# A fitted model's guesses for possibly hypothetical materials

When the (001) surface of Sc6SiSe5 (C2/m) is calculated with ML-r²SCAN, the half the trace of the surface stress tensor (tensile positive) is 0.78 N/m.

We ran ML-r²SCAN on the (10-10) surface of Bi2TeSe2 (P-3m1) and found that its half the trace of the surface stress tensor (tensile positive) is 0.08 N/m.

We ran ML-r²SCAN on the (100) Y7Rh2S2 surface (No. 44) and found that its half the trace of the surface stress tensor (tensile positive) is 0.72 N/m.

We ran ML-r2SCAN+U on the (001) Ba3NpCoF12 surface (No. 63) and found that its half the trace of the surface stress tensor (tensile positive) is 0.19 N/m.

When the (0001) Pb3Sb2Te2S4 surface (No. 166) is calculated with ML-r2SCAN+rVV10, the half the trace of the surface stress tensor (tensile positive) is 0.20 N/m.

We ran ML-r²SCAN on the (211) Pa2Te5 surface (No. 137) and found that its half the trace of the surface stress tensor (tensile positive) is 1.19 N/m.

When the (10-17) surface of CuBe2O2F (R-3m) is calculated with ML-r2SCAN+U, the half the trace of the surface stress tensor (tensile positive) is 0.10 N/m.

We ran ML-r²SCAN on the (103) surface of ThNi2Sn2C (I4/mmm) and found that its half the trace of the surface stress tensor (tensile positive) is 1.40 N/m.